## La2IrSn8 (P4/mmm)
ML-r2SCAN results
smallest intraband plasma frequency: 2.89 eV

## Cr3Mn2Ir3 (Immm)
ML-r2SCAN results
smallest intraband plasma frequency: 2.53 eV

## U2Pt5Ga5 (Pmmm)
ML-r2SCAN results
smallest intraband plasma frequency: 2.17 eV

## ScV2Fe12Rh12 (P4mm)
ML-r2SCAN results
smallest intraband plasma frequency: 2.37 eV

## HfNb4Sb4Se3S2 (I2_12_12_1)
ML-r2SCAN+rVV10 results
smallest intraband plasma frequency: 1.03 eV

## La6Y2AsSe3 (C2/m)
ML-r2SCAN+rVV10 results
smallest intraband plasma frequency: 1.66 eV

## Ni3PdSi4 (Pm)
ML-r2SCAN results
smallest intraband plasma frequency: 4.48 eV

## Ti7InGa4Tc4 (P4/mmm)
ML-r2SCAN results
smallest intraband plasma frequency: 1.88 eV

## La4Pd2Ru (C2/m)
ML-r2SCAN results
smallest intraband plasma frequency: 2.57 eV

## BaTi9Cu3 (R3m)
ML-r2SCAN results
smallest intraband plasma frequency: 1.28 eV

## SrCaAuZn (R3m)
ML-r2SCAN+rVV10 results
smallest intraband plasma frequency: 4.11 eV

## InFe3IrPd (C2)
ML-r2SCAN results
smallest intraband plasma frequency: 3.92 eV